Surrogate-model predictions

At the ML-estimated HSE06 level, the Si_Sn–Si_Sn pair in rutile SnO2 shows a pairing energy (energy released on pairing) for Si_Sn^{×} + Si_Sn^{×} → (Si_Sn-Si_Sn)^{×} of 0.27 eV.
According to surrogate HSE06, Te on O's site next to interstitial K in alpha-quartz SiO2 in P3221 has a pairing energy (energy released on pairing) for Te_O^{×} + K_i′ → (Te_O-K_i)′ of 1.39 eV.
At the estimated HSE06 level, F on P's site next to Ga on In's site in zinc-blende InP in F-43m shows a pairing energy (energy released on pairing) for neutral pair from neutral constituents of 0.44 eV.
According to ML-estimated HSE06, W on Ga's site next to Y on Ga's site in wurtzite GaN in P63mc has a pairing energy (energy released on pairing) for W_Ga^{•••} + Y_Ga^{×} → (W_Ga-Y_Ga)^{•••} of 0.12 eV.
According to estimated HSE06, Nb on Zr's site next to Re on Zr's site in monoclinic ZrO2 in P21/c has a pairing energy (energy released on pairing) for Nb_Zr^{×} + Re_Zr^{×} → (Nb_Zr-Re_Zr)^{×} of 0.15 eV.
According to ML-HSE06, the Na_Hf–Sr_Hf pair in monoclinic HfO2 in P2_1/c has a pairing energy (energy released on pairing) for neutral pair from neutral constituents of 1.51 eV.
At the estimated HSE06 level, Al on In's site next to S on O's site in bixbyite In2O3 in Ia-3 (remark: shallow levels aren't counted) shows a (0/2+) CTL above the VBM of 1.75 eV.
According to surrogate HSE06, Bi on Si's site next to interstitial Cl in diamond cubic Si in Fd-3m has a pairing energy (energy released on pairing) for Bi_Si^{•} + Cl_i^{•} → (Bi_Si-Cl_i)^{••} of -0.37 eV.
At the ML-estimated HSE06 level, the Si_F–V_Ca pair in cubic CaF2 shows a pairing energy (energy released on pairing) for Si_F′′ + V_Ca′′ → (Si_F-V_Ca)′′′′ of -0.78 eV.
According to ML-estimated HSE06, migration of the titanium interstitial in ZnO (q=+4) has a migration barrier of 1.56 eV.
According to estimated HSE06, the F_S–Ni_i pair in 2H-MoS2 in P6_3/mmc has a pairing energy (energy released on pairing) for F_S^{×} + Ni_i^{×} → (F_S-Ni_i)^{×} of 0.49 eV.
At the estimated HSE06 level, Pt on C's site next to vanadium (V, which isn't a vacancy) on Si's site in 4H-SiC in P63mc shows a pairing energy (energy released on pairing) for Pt_C^{•} + vanadium_Si^{•} → (Pt_C-vanadium_Si)^{••} of 1.12 eV.
At the ML-HSE06 level, the In_Al–Sc_Al pair in AlN shows a pairing energy (energy released on pairing) for In_Al^{×} + Sc_Al^{×} → (In_Al-Sc_Al)^{×} of -0.04 eV.
At the ML-predicted HSE06 level, Mo on Al's site next to Si on Al's site in θ-Al2O3 in C2/m shows a pairing energy (energy released on pairing) for Mo_Al′ + Si_Al′ → (Mo_Al-Si_Al)′′ of 0.66 eV.
At the ML-HSE06 level, the Ga_Si–Sn_Si pair in β-Si3N4 shows a pairing energy (energy released on pairing) for Ga_Si′ + Sn_Si′′ → (Ga_Si-Sn_Si)′′′ of -0.9 eV.
According to ML-estimated HSE06, Cl on O's site next to Te on O's site in β-Ga2O3 in C2/m has a pairing energy (energy released on pairing) for E_F at the CBM of 0.15 eV.
At the ML-estimated HSE06 level, the P_O–Co_i pair in MgO shows a pairing energy (energy released on pairing) for P_O′ + Co_i^{•} → (P_O-Co_i)^{×} of 1.14 eV.
According to ML-predicted HSE06, the As_La–V_O pair in rhombohedral LaAlO3 has a pairing energy (energy released on pairing) for neutral pair from neutral constituents of 1.39 eV.
At the ML-estimated r2SCAN level, migration of the tantalum interstitial in WS2 in P6_3/mmc (bulk 2H, q=+1) shows a migration barrier of 1.47 eV.
According to ML-HSE06, the Te_O–Zr_Ti pair in anatase TiO2 has a pairing energy (energy released on pairing) for Te_O^{×} + Zr_Ti^{×} → (Te_O-Zr_Ti)^{×} of -0.11 eV.
According to ML-predicted HSE06, Cd migration by the interstitial mechanism in BN in F-43m (zinc-blende, charge +2) has a migration barrier of 1.9 eV.
According to ML-predicted HSE06, the Be_Sc–Y_Sc pair in C-type Sc2O3 has a pairing energy (energy released on pairing) for E_F at midgap of 0.32 eV.
At the ML-predicted HSE06 level, Fe migration by the interstitial mechanism in ZnTe in F-43m (zinc-blende, charge 0) shows a migration barrier of 0.53 eV.
At the estimated HSE06 level, the S_O–H_i pair in hexagonal La2O3 shows a pairing energy (energy released on pairing) for S_O^{×} + H_i^{•} → (S_O-H_i)^{•} of 0.5 eV.
According to ML-HSE06, N on O's site next to Ti on In's site in InGaZnO4 in P2/m (an ordered alloy) (remark: shallow levels aren't counted) has a (5+/6+) CTL above the VBM of 0.32 eV.
According to estimated HSE06, an iron atom occupying a germanium lattice site next to a vanadium interstitial defect in argutite (GeO2) has a pairing energy (energy released on pairing) for E_F at midgap of 1.77 eV.
According to ML-predicted HSE06, the Be_Si–O_Si pair in hafnon (HfSiO4) has a pairing energy (energy released on pairing) for Be_Si′′ + O_Si′′ → (Be_Si-O_Si)′′′′ of -0.82 eV.
At the ML-estimated HSE06 level, the Cl_O–K_i pair in cubic Y2O3 shows a pairing energy (energy released on pairing) for neutral pair from neutral constituents of 0.7 eV.
According to ML-HSE06, the Ca_Be–N_O pair in wurtzite BeO in P6_3mc has a pairing energy (energy released on pairing) for neutral pair from neutral constituents of 0.44 eV.
At the ML-estimated HSE06 level, the Mg_Sn–Sc_Sn pair in alpha-SnO shows a pairing energy (energy released on pairing) for E_F at the CBM of -0.05 eV.
According to ML-predicted HSE06, the La_Zr–Na_Zr pair in HfZrO4 in Pc (alloy in an ordered configuration) has a pairing energy (energy released on pairing) for La_Zr′ + Na_Zr^{×} → (La_Zr-Na_Zr)′ of 0.59 eV.
According to ML-HSE06, the Al_W–Re_W pair in 2H-WSe2 in P6_3/mmc has a pairing energy (energy released on pairing) for neutral pair from neutral constituents of 1.37 eV.